Machine-learning estimates, not calculations

{"formula": "diamond-cubic germanium", "sg": "Fd-3m", "case": "Ni_Ge-B_Ge pair", "xc": "ML-HSE06", "complex binding energy (positive means attraction) for B_Ge[-] + Ni_Ge[2-] → (B_Ge-Ni_Ge)[3-] [eV]": -0.68}
{"formula": "fluorite-type calcium fluoride", "case": "diffusion of interstitial antimony, charge state +3", "xc": "surrogate r2SCAN", "migration barrier [eV]": 2.08}